* Sr14InNi3OsO21 in P3, (20-21)-oriented surface, from the bulk band edges: ML-r2SCAN+U E_vac − E_VBM 3.18 eV
* LaY2O3(OH)Se in R-3m, (0001)-oriented surface, from the bulk band edges: ML-HSE06 hybrid DFT E_vac − E_VBM 3.17 eV
* CsLiBr2 in Cmcm, (1 1 0)-oriented surface, from the bulk band edges: ML-HSE06 hybrid DFT E_vac − E_VBM 6.51 eV
* AgInSe2 in Pna21, (110) surface, from the bulk band edges: ML-HSE06 hybrid DFT E_vac − E_VBM 6.08 eV
* strontium molybdate(VI) in I41/a, (1 1 0)-oriented surface, from the bulk band edges: ML-r2SCAN meta-GGA E_vac − E_VBM 7.62 eV
* Zr(SbO4)F in C2/m, (1 1 0)-oriented surface, from the bulk band edges: ML-r2SCAN meta-GGA E_vac − E_VBM 9.01 eV
* Sr4GaTaO8 in Cmmm, (1 1 1)-oriented surface, from the bulk band edges: ML-r2SCAN meta-GGA E_vac − E_VBM 4.34 eV
* Ca2ZrTiSi2O10 in P-1, (0 0 1)-oriented surface, from the bulk band edges: ML-HSE06 hybrid DFT E_vac − E_VBM 8.16 eV
* YSbO4 in I-42m, (1 1 0)-oriented surface, from the bulk band edges: ML-HSE06 hybrid DFT E_vac − E_VBM 8.26 eV
* PrHf2F11 in Ibam, (1 0 0)-oriented surface, from the bulk band edges: ML-HSE06 hybrid DFT (remark: 4f levels left out) E_vac − E_VBM 11.76 eV
* LaBiO3 in P21/c, (0 1 1)-oriented surface, from the bulk band edges: ML-r2SCAN meta-GGA E_vac − E_VBM 4.70 eV
* Co2Ti3O8 in R-3m, (01-12)-oriented surface, from the bulk band edges: ML-HSE06 hybrid DFT E_vac − E_VBM 6.97 eV
* CoAlCl6 in C2, (201) surface, from the bulk band edges: ML-HSE06 hybrid DFT E_vac − E_VBM 9.24 eV
* LuZrF7 in C2, (2 0 -3)-oriented surface, from the bulk band edges: ML-HSE06 hybrid DFT E_vac − E_VBM 11.90 eV
* Sc2SnO5 in Pnnm, (100) surface, from the bulk band edges: ML-HSE06 hybrid DFT E_vac − E_VBM 7.38 eV
* CuGeF6 in P-1, (10-1) surface, from the bulk band edges: ML-HSE06 hybrid DFT E_vac − E_VBM 10.18 eV